Neural-network predictions for materials that may not exist (not simulated directly):

Hf5FeSb6Os2 [No. 12] | ML-DFT (r2SCAN) | shear modulus G: 55 GPa
Na3MgFe4O8 [No. 2] | ML-DFT (r2SCAN) | shear modulus G: 78 GPa
Zr6Sc20Ti16O15 [No. 38] | ML-DFT (r2SCAN) | shear modulus G: 79 GPa
HfSe [Fm-3m] | ML-DFT (LDA) | shear modulus G: 34.1 GPa
Sr3Ta2Au7 [No. 156] | ML-DFT (r2SCAN) | shear modulus G: 30.3 GPa
RbKBa4SbAsO2 [No. 51] | ML-r²SCAN+rVV10 | shear modulus G: 19.5 GPa
HfCo6As4 [No. 187] | ML-DFT (r2SCAN) | shear modulus G: 80 GPa
Ba6PS2I3 [No. 12] | ML-r²SCAN+rVV10 | shear modulus G: 18.0 GPa
C14H18S12LiO8 [No. 2] | ML-r²SCAN+rVV10 | shear modulus G: 6.7 GPa
FeGa8Zn7F40 [C2] | ML-DFT (r2SCAN) | shear modulus G: 39.0 GPa
FeGeB4W2F28 [No. 76] | ML-r²SCAN+rVV10 | shear modulus G: 10.0 GPa
HgZnSe2 [No. 160] | ML-DFT (r2SCAN) | shear modulus G: 19.6 GPa
MgPdAuGa [Pmmm] | ML-DFT (r2SCAN) | shear modulus G: 30.6 GPa
Rb2Na2CdSbAs [R3m] | ML-DFT (r2SCAN) | shear modulus G: 8.3 GPa
La3Ac4S8 [No. 166] | ML-r²SCAN+rVV10 | shear modulus G: 35.1 GPa
La3RuNi8 [No. 166] | ML-DFT (r2SCAN) | shear modulus G: 37.5 GPa